Machine-learning estimates, not calculations

formula; theory; remark; work of separation [J/m²]
cubic Ti3InN (111)/cubic nickel monoaluminide (111) interface; ML-predicted r2SCAN+rVV10; -; 3.78
hexagonal boron nitride (0001)/cubic lead telluride (100) interface; ML-predicted r2SCAN+rVV10; -; 0.31
cubic copper (110)/tetragonal silver zinc tin sulfide (001) interface; ML-predicted r2SCAN+rVV10; this method failed a lab check: work of separation; 1.41
titanium (0001) bonded to tetragonal zirconia-type hafnium oxide (101); ML-predicted r2SCAN+rVV10; this method failed a lab check: a work of adhesion's change between two substrates; 2.73
orthorhombic scandium monosilicide (111)/cubic platinum (111) interface; ML-predicted r2SCAN+rVV10; -; 4.43
cubic scandium dodecaboride (100)/cubic TbMg (110) interface; ML-predicted r2SCAN+rVV10; -; 3.13
cubic ZrIr3 (111)/rhombohedral calcium carbonate (10-14) interface; ML-predicted r2SCAN+rVV10; this method failed a lab check: work of separation; 1.06
hexagonal hafnium (10-11)/hexagonal gallium nitride (0001)A interface; ML-predicted r2SCAN+rVV10; this method failed a lab check: work of separation; 4.51
cubic PtAl (100)/trigonal platinum ditelluride (0001) interface; ML-predicted r2SCAN+rVV10; -; 1.16
cubic VTc (100)/cubic strontium zirconate (100) interface; ML-predicted r2SCAN+rVV10; this method failed a lab check: work of separation; 3.16
tetragonal hafnium oxide (100)/rhombohedral Sr3P2O8 (01-12) interface; ML-predicted r2SCAN+rVV10; -; 1.94
tetragonal tin (100)/cubic hafnium nitride (100) interface; ML-predicted r2SCAN+rVV10; -; 1.63
nickel monoaluminide (110) bonded to Mg-terminated potassium magnesium fluoride (001); ML-predicted r2SCAN+rVV10; this method failed a lab check: a work of adhesion's change between two substrates; 0.6
tetragonal strontium molybdate (112)/orthorhombic Sr2PdO3 (001) interface; ML-predicted r2SCAN+rVV10; -; 0.76
Pnma CaSnO3(010) on Immm RbO(001); ML-predicted r2SCAN+rVV10; -; 0.5
hexagonal Ti2InN (10-10)/rhombohedral PtCoO2 (01-12) interface; ML-predicted r2SCAN+rVV10; -; 2.25